Surrogate-model predictions

## 2H-tungsten diselenide [P6_3/mmc, #194], nearest-neighbor Ti_W–Cu_W pair
estimated HSE06 results
association energy ((Cu_W-Ti_W)′ formed from Cu_W× + Ti_W′, isolated defects minus complex): 0.56 eV